These calculated values have been blurred a little, so none is exact.

For a system consisting of F on O's site next to Ge on Al's site in alpha-Al2O3 (R-3c), the approximate r2SCAN ΔE relative to the closest pair (lowest found, q = +2, d = 3.43 Å) is -0.38 eV.
We report the approximate r2SCAN ΔE relative to the closest pair (lowest found, q = +1, d = 3.86 Å) for a F–Ga defect pair (F_O–Ga_Al) in corundum (Al2O3) as about 0.3 eV.
If approximate r2SCAN is used for a Ge–vacancy defect pair (Ge_Zr–V_O) in monoclinic ZrO2, the resulting ΔE relative to the closest pair (lowest found, q = +2, d = 3.96 Å) is 0.7 eV.
Approximate r2SCAN predicts the ΔE relative to the closest pair (lowest found, q = 0, d = 4.64 Å) for Ca on La's site next to F on O's site in rhombohedral LaAlO3 (R-3c) to be about 0.30 eV.
For the ΔE relative to the closest pair (lowest found, q = -2, d = 3.15 Å) for a B–Sc defect pair (B_C–Sc_Si) in 4H-SiC (P63mc, hexagonal) (remark: B_C–Sc_Si can rearrange into a lower defect), the approximate r2SCAN value is -1.1 eV.
In the case of a Mg–vacancy defect pair (Mg_Al–V_Al) in AlN (remark: Mg_Al–v_Al(-4) may not be converged; Mg_Al–v_Al can rearrange into a lower defect), the ΔE relative to the closest pair (lowest found, q = -4, d = 4.37 Å) from approximate r2SCAN is -0.5 eV.
Going by approximate r2SCAN, the ΔE relative to the closest pair (lowest found, q = -1, d = 4.63 Å) for a Ge–N defect pair (Ge_Zr–N_O) in monoclinic ZrO2 should be 0.45 eV.
Modelling Ga on Zr's site next to Ta on Zr's site in monoclinic ZrO2 (P21/c) with approximate r2SCAN, one finds that the ΔE relative to the closest pair (lowest found, q = 0, d = 4.56 Å) is about 0.33 eV.
Estimated ΔE relative to the closest pair (lowest found, q = 0, d = 4.7 Å) for an In–N defect pair (In_Zn–N_Se) in ZnSe (approximate r2SCAN): about 0.25 eV.
